Properties predicted by machine learning for known or invented materials (not first-principles results):

Within ML-r2SCAN, Br3 Mn1 [I4/mmm] is found to have a largest spin moment within a sphere of 4.02 μB.
Co1 Gd4 Ge1 Si1 Y4 [F4̄3m] was studied in ML-r2SCAN, where its largest spin moment within a sphere equals 7.09 μB.
Co2 Cr1 Sn1 [Fm3̄m] was studied in ML-r2SCAN, where its largest spin moment within a sphere equals 2.58 μB.
Within ML-r2SCAN+U, F3 In1 Mn1 [Ama2] is found to have a largest spin moment within a sphere of 4.17 μB.